# Values estimated by a neural network for known or invented materials (not calculations)

Compound  Symmetry  Case  Method  Remark  Result
RaSr$_{3}$F$_{8}$  Pm$\bar{3}$m  -  ML-r2SCAN+rVV10  without LO-TO splitting  highest zone-center phonon frequency 332 cm-1
Y$_{8}$Ga$_{7}$Fe$_{2}$CuGe$_{6}$  P$\bar{6}$2m  -  ML-GGA-PBEsol  -  shear modulus 57 GPa
CoZr$_{2}$S$_{5}$  Cmcm  -  ML-GGA-PBEsol  -  shear modulus 22.2 GPa
Cs$_{2}$Te$_{3}$  Cmc2$_{1}$  F$_\text{Te}$ defect  ML-DD-RSH-CAM  further charges may be stable  transition level above valence band (+1/0) 0.65 eV
FeNbMoO$_{7}$  P$\bar{1}$  -  ML-r2SCAN+U  -  mean electron effective mass 8.5 m_e
TaBeAl  P6$_{3}$/mmc  -  ML-r2SCAN meta-GGA  -  plasma frequency 2.80 eV
WMn$_{2}$Ir(010) slab  Ama2  -  ML-r2SCAN meta-GGA  -  work function 4.48 eV
Ti$_{2}$NbSn  Ama2  -  ML-r2SCAN meta-GGA  -  plasma frequency 2.79 eV
KC$_{6}$F$_{5}$(100) slab  Cmcm  from the bulk band edges  ML-r2SCAN+rVV10  -  ionization energy 6.10 eV
non-crystalline Zr-Na-O-N (cation ratio Zr:Na = 50:50, N/(N+O) = 0.07)  -  -  ML-r2SCAN+rVV10  a learned potential made the glass  formation energy -2.91 eV/atom
Zr$_{2}$NbAl(101) slab  P4$_{2}$/mmc  -  ML-r2SCAN meta-GGA  -  surface energy 1.85 J/m2
Pm-3m YPd3(110) on Pm-3m HoRh(110)  -  -  ML-r2SCAN+rVV10  this method failed a lab check  work of separation 3.43 J/m²
Ca2ScGaSe5  Cmc21  -  ML-HSE06 hybrid DFT  -  electronic permittivity 6.45
Cu$_{6}$ZnAl$_{5}$  Immm  -  ML-r2SCAN meta-GGA  -  bulk modulus 134 GPa
ScTaO$_{4}$  Pnc2  Ti$_\text{Ta}$ defect  ML-HSE06 hybrid DFT  further charges may be stable  transition level above valence band (0/-1) 1.02 eV
chalcopyrite BeGeN$_{2}$  -  -  ML-r2SCAN meta-GGA  -  electronic permittivity 4.99
Pt3Pb on Si(001)  -  -  ML-r2SCAN meta-GGA  -  interface energy -2.21 J/m²
Pd$_{2}$FeAg$_{2}$  C2/c  -  ML-r2SCAN meta-GGA  -  formation energy -0.03 eV/atom
Ba$_{11}$Bi$_{10}$PIr$_{2}$  P$\bar{6}$2m  -  ML-r2SCAN meta-GGA  -  mean linear thermal expansion at 300 K 16.4 ppm/K
ScB$_{2}$/N-terminated diamond(100) Schottky contact  -  -  ML-r2SCAN with HSE06 band edges  this method failed a lab check  electron barrier 3.45 eV
Fm-3m KF(100) on P63mc ZnO(10-10)  -  -  ML-r2SCAN+rVV10 with HSE06 band edges  -  valence offset (film less substrate) -3.12 eV
crystalline W3Cr on amorphous SiO2  -  -  ML-r2SCAN meta-GGA  a learned potential made the glass  unrelaxed work of separation 1.81 J/m²
InAsP (P content 81.25%)/In$_{0.125}$Al$_{0.875}$As$_{0.875}$P$_{0.125}$ heterojunction, (001) orientation, at the in-plane lattice constant of GaAs  -  -  ML-HSE06 + spin-orbit coupling  this method failed a lab check  electron barrier from the first layer into the second 0.41 eV
a-Ga$_{2}$O$_{3}$/4H-SiC interface  -  -  ML-r2SCAN with hybrid band edges  a learned potential made the glass; this method failed a lab check  electron barrier -1.06 eV
stack with a mixed oxide of praseodymium (50%) and tungsten (50%) between amorphous SiO$_{2}$ and amorphous HfO$_{2}$  -  -  ML-r2SCAN meta-GGA  a learned potential made the glass; this method failed a lab check; the HfO2 is largely crystalline  threshold shift -0.383 V
RhSi/a-ZrO$_{2}$  -  -  ML-r2SCAN meta-GGA  a learned potential made the glass; this method failed a lab check  effective work function 4.15 eV
Nd$_{2}$Ge$_{2}$O$_{7}$  Fd$\bar{3}$m  -  ML-r2SCAN meta-GGA  -  mean electron effective mass 0.35 m_e
Tm2GeO5  P21/c  -  ML-r2SCAN meta-GGA  -  shear modulus 59 GPa
SnNb$_{2}$Te$_{6}$  R3m  -  ML-r2SCAN meta-GGA  without LO-TO splitting  highest zone-center phonon frequency 235 cm-1
Sr$_{2}$GaAlS$_{5}$  Cmc2$_{1}$  -  ML-r2SCAN meta-GGA  -  electronic permittivity 5.11
I4/mmm CaO2(001) on Fm-3m Li2O(111)  -  -  ML-r2SCAN+rVV10 with HSE06 band edges  -  valence offset (film less substrate) -1.03 eV
Sr$_{2}$LaNbO$_{6}$  R3  at T = 300 K  ML-r2SCAN meta-GGA  -  isotopically pure lattice thermal conductivity 2.66 W/(m K)